Machine-learning estimates, not calculations

Task: estimate the ML-estimated DFT-HSE06 result for Ti on Hf's site next to interstitial Na in HfO2 (Pca21) (remark: shallow levels aren't counted).
Answer: (-1/-3) level relative to the valence band maximum 6.05 eV